crystal; functional; remark; hole barrier [eV]
TiSe2(0001) [P-3m1] contact on InF3(11-20) [R-3c], coincidence cell 3; ML-r2SCAN+rVV10 with HSE06 band edges; this method failed a lab check; 5.48